Properties predicted by machine learning (not calculations)

C13H19ClO4 (Cm) by ML-r²SCAN => r2SCAN electronic dielectric constant 2.50
amorphous 77ZrO2–14HfO2–9SiO2 (mol%) by ML-r2SCAN with HSE06's shift (remark: a learned potential made the glass; this method failed a lab check) => predicted Tauc bandgap Eg 5.18 eV
Sc3RuB4 (C2/m, #12) by ML-r²SCAN => shear modulus 131 GPa
amorphous Fe80B16Hf4 by ML-r²SCAN (remark: a learned potential made the glass) => ΔE_form 0.04 eV per atom
GaGeRuO6 (P42nm, #102) by ML-r²SCAN => predicted E_gap 0.67 eV
amorphous 23.5Y2O3–42SiO2–34.6ZrO2 (mol%) by ML-r2SCAN+rVV10 (remark: a learned potential made the glass) => density 4.39 g/cc
La9Zn25Pt9Au3 (Pm, #6) by ML-r²SCAN => shear modulus 27.9 GPa
L12 CuAu3 by ML-PBEsol + SOC => electron-phonon resistivity at 300 K 5.3 uOhm cm
TiGa8 (I4/mmm, #139) by ML-r²SCAN (remark: without LO-TO splitting) => highest optical phonon frequency at Γ 235 cm-1
Ti12Mn18Si9As3Au14 (P-43m, #215) by ML-r²SCAN => predicted E_gap 0.00 eV
SrGe0.25Sn0.75O3/NaTaO3 interface on a (001) GdScO3 substrate by an ML model of a dielectric-dependent hybrid + SOC (remark: this method failed a lab check) => hole barrier from SrSn0.75Ge0.25O3 into NaTaO3 -0.22 eV
ordered SnTe0.5Se0.5 (P-1, #2) by ML-r2SCAN+rVV10 => average LTC at 300 K excluding isotope scattering, from r2SCAN Boltzmann transport calculations 1.11 W/(m K)
HfTe2–PtSe2 monolayer interface by ML-r2SCAN+rVV10 with HSE06 band edges (remark: this method failed a lab check) => Schottky barrier to the conduction band 0.80 eV
H solute in Pt at 600 K by ML-r²SCAN => free energy of solute segregation to grain boundaries -0.14 eV
Cu3In2GaSe6 (C2, #5), Pt substituting for Cu (Pt_Cu) by an ML model of the study of a defect (r2SCAN, against HSE06's band edges) (remark: further charges may be stable) => formation energy of the defect with the Fermi level at mid-gap, under growth conditions that favour it 1.71 eV
Rb2Fe2GeTeO9 (P21/m, #11) by ML-HSE06 => formation enthalpy -1.57 eV per atom
NiPtS2Cl2 (P2/m) by ML-r2SCAN+rVV10 => CBM effective mass 0.94 m₀
BiInO3 (Pcca, #54), neutral O vacancy defect (Vac_O), O-rich by ML-r²SCAN => formation enthalpy 3.52 eV
Ag(110)/AlSb(110) stack by ML-r2SCAN+rVV10 with HSE06 band edges (remark: this method failed a lab check) => Schottky barrier to the conduction band 1.06 eV
ZnSe/GaAs0.9375P0.0625 on Al0.75Ga0.25Sb(110) by ML-HSE06 + SOC (remark: this method failed a lab check) => hole barrier from ZnSe into GaAs0.9375P0.0625 -0.85 eV
SnS2 (Fdd2, #43), N substituting for S (N_S), at the defect's most favorable μ limit by ML-r2SCAN+rVV10 with HSE06 band edges (remark: further charges may be stable) => defect formation energy at mid-gap 3.06 eV
Ti(0001) coating on Y2SiO5(001) (X2 oxyorthosilicate type) by ML-r2SCAN+rVV10 with HSE06 band edges => Schottky barrier to the conduction band 2.07 eV
FeScTaO5 (Cc, #9) by ML-r2SCAN+U => shear modulus 62 GPa
C12H12BiBr3Cl2 (P-1) by ML-r2SCAN+rVV10 => formation enthalpy -0.20 eV per atom